Machine-learning estimates, not calculations

ML-predicted r2SCAN+rVV10 run on hexagonal Zr5Si3 (10-10)/orthorhombic LaScO3 (001) (remark: this method failed a lab check: work of separation) finished: work of separation W_sep = 2.39 J/m2
ML-predicted r2SCAN+rVV10 run on orthorhombic BiInO3 (110)/cubic CsF (100) finished: work of separation W_sep = 0.51 J/m2
ML-predicted r2SCAN+rVV10 run on trigonal Ti2O (10-10)/orthorhombic TaNi3 (010) finished: work of separation W_sep = 5.26 J/m2
ML-predicted r2SCAN+rVV10 run on tetragonal Nb21S8 (100)/orthorhombic PdGe (101) finished: work of separation W_sep = 2.7 J/m2
ML-predicted r2SCAN+rVV10 run on orthorhombic NiGe (001)/α-GaGeTe (0001) (remark: this method failed a lab check: work of separation) finished: work of separation W_sep = 0.42 J/m2
ML-predicted r2SCAN+rVV10 run on wolframite-type ZnWO4 (010)/orthorhombic CsCuO (010) finished: work of separation W_sep = 0.42 J/m2
ML-predicted r2SCAN+rVV10 run on Pm-3m NbIr3(100) on Cmcm Pd3S(001) finished: work of separation W_sep = 3.91 J/m2
ML-predicted r2SCAN+rVV10 run on cubic NbN (100)/trirutile-type MgTa2O6 (100) (remark: this method failed a lab check: work of separation) finished: work of separation W_sep = 1.54 J/m2
ML-predicted r2SCAN+rVV10 run on monoclinic Hf2Te (100)/cubic PrB6 (111) finished: work of separation W_sep = 1.55 J/m2
ML-predicted r2SCAN+rVV10 run on trigonal Ag2F (01-11)/cubic BeSe (110) (remark: this method failed a lab check: work of separation) finished: work of separation W_sep = 0.97 J/m2
ML-predicted r2SCAN+rVV10 run on orthorhombic ScGe2 (010)/tetragonal WSi2 (110) finished: work of separation W_sep = 3 J/m2
ML-predicted r2SCAN+rVV10 run on hexagonal TiB2 (10-11)/tetragonal Ti2N (110) finished: work of separation W_sep = 3.82 J/m2